Estimates for ideal, clean interfaces

P6$_{3}$/mmc AuSn(10$\bar{1}$1)/P4$_{2}$/ncm AuI(001) junction by ML-r²SCAN+rVV10 (remark: this method failed a lab check: work of separation) -> work of separation 0.42 J/m²
Ba(110)/YTaO$_{4}$($\bar{1}$11) by ML-r²SCAN+rVV10 (remark: this method failed a lab check: a work of adhesion's change between two substrates) -> work of separation 0.92 J/m²
P6$_{3}$/mmc Ru(0001)/P3$_{1}$21 GaPO$_{4}$(10$\bar{1}$0) junction by ML-r²SCAN+rVV10 (remark: this method failed a lab check: work of separation) -> work of separation 1.23 J/m²
P6$_{3}$/mmc Mo$_{2}$GaC(0001)/Pnma Ir$_{2}$Si(001) junction by ML-r²SCAN+rVV10 -> work of separation 5.2 J/m²
Rh(111) on NiGe(210) (MnP structure) by ML-r²SCAN+rVV10 (remark: this method has passed no lab check, and failed one on pairs that react) -> work of separation 3.54 J/m²
Pm-3m Cu3Au(100) on Fd-3m HfMo2(110) by ML-r²SCAN+rVV10 -> work of separation 4.21 J/m²
P63/mcm Nb5N6(10-10) on Fd-3m C(110) by ML-r²SCAN+rVV10 (remark: this method failed a lab check: work of separation) -> work of separation 4.48 J/m²
Fm$\bar{3}$m Cu(110)/Fd$\bar{3}$m Bi$_{2}$Ir$_{2}$O$_{7}$(111) junction by ML-r²SCAN+rVV10 -> work of separation 1.98 J/m²
P6/mmm TaB$_{2}$(10$\bar{1}$2)/R32 Ni$_{3}$S$_{2}$(21$\bar{3}$1) junction by ML-r²SCAN+rVV10 -> work of separation 2.48 J/m²
Pbcn W$_{2}$C(101)/P$\bar{3}$m1 Nd$_{2}$O$_{2}$Se(0001) junction by ML-r²SCAN+rVV10 (remark: this method failed a lab check: work of separation) -> work of separation 2.09 J/m²
C2/m Ni3Sn4(100) on Cmcm La3TaO7(001) by ML-r²SCAN+rVV10 (remark: this method failed a lab check: work of separation) -> work of separation 1.17 J/m²
Pm$\bar{3}$m LaMg(110)/Fd$\bar{3}$m ZrW$_{2}$(110) junction by ML-r²SCAN+rVV10 -> work of separation 3.23 J/m²
P4/mmm PdHg(110) on P63/mmc Re(0001) by ML-r²SCAN+rVV10 -> work of separation 2.93 J/m²
Fm$\bar{3}$m Co$_{2}$MnSi(111)/Pnnm OsP$_{2}$(010) junction by ML-r²SCAN+rVV10 (remark: this method failed a lab check: work of separation) -> work of separation 3.43 J/m²
Fm-3m NiSi2(111) on P-6m2 MoP(10-11) by ML-r²SCAN+rVV10 -> work of separation 2.77 J/m²
Zn(0001)/VN(001) by ML-r²SCAN+rVV10 (remark: this method has passed no lab check, and failed one on pairs that react) -> work of separation 1.07 J/m²
Fm$\bar{3}$m Li$_{2}$S(110)/F$\bar{4}$3m TiPtGe(100) junction by ML-r²SCAN+rVV10 -> work of separation 0.93 J/m²
I4/mmm HfH$_{2}$(101)/Fm$\bar{3}$m LiCl(100) junction by ML-r²SCAN+rVV10 (remark: this method failed a lab check: work of separation) -> work of separation 0.33 J/m²
P4$_{2}$/mnm NiF$_{2}$(100)/R$\bar{3}$m NaRhO$_{2}$(10$\bar{1}$4) junction by ML-r²SCAN+rVV10 -> work of separation 0.97 J/m²
Sr(111)/TiAl-terminated Ti$_{3}$AlN(001) by ML-r²SCAN+rVV10 (remark: this method has passed no lab check, and failed one on pairs that react) -> work of separation 1.41 J/m²
R$\bar{3}$m NaInS$_{2}$(10$\bar{1}$4)/Fm$\bar{3}$m PbSe(100) junction by ML-r²SCAN+rVV10 -> work of separation 0.39 J/m²
Cu$_{3}$Au(111)/Sc-terminated ScB$_{2}$(0001) by ML-r²SCAN+rVV10 (remark: this method has passed no lab check, and failed one on pairs that react) -> work of separation 3.43 J/m²
P6$_{3}$/mcm Ti$_{5}$Si$_{3}$(10$\bar{1}$0)/Pm$\bar{3}$m KZnF$_{3}$(100) junction by ML-r²SCAN+rVV10 (remark: this method failed a lab check: work of separation) -> work of separation 2.44 J/m²
R-3m RbNdS2(10-11) on I4/mmm La2O2Te(102) by ML-r²SCAN+rVV10 -> work of separation 0.62 J/m²
Pm$\bar{3}$m TmTl(111)/Pbcn W$_{2}$C(010) junction by ML-r²SCAN+rVV10 -> work of separation 3.5 J/m²
I4/mmm TaNi2(001) on P63/mmc C(0001) by ML-r²SCAN+rVV10 -> work of separation 0.96 J/m²
P4/mmm FePt(001)/P4/nmm AcOBr(001) junction by ML-r²SCAN+rVV10 (remark: this method failed a lab check: work of separation) -> work of separation 0.72 J/m²
C2/m CuAl(10-1) on Fm-3m Co(100) by ML-r²SCAN+rVV10 -> work of separation 3.65 J/m²
P213 CoSi(100) on Fd-3m PrMg2(111) by ML-r²SCAN+rVV10 -> work of separation 2.9 J/m²
Co(0001)/Ga-terminated Ti$_{2}$GaC(0001) by ML-r²SCAN+rVV10 (remark: this method has passed no lab check, and failed one on pairs that react) -> work of separation 3.87 J/m²
P63/mmc Ti2InN(10-10) on P6/mmm TaB2(10-11) by ML-r²SCAN+rVV10 -> work of separation 1.75 J/m²
Pmmn RuB2(110) on Fm-3m Rh(111) by ML-r²SCAN+rVV10 -> work of separation 4.55 J/m²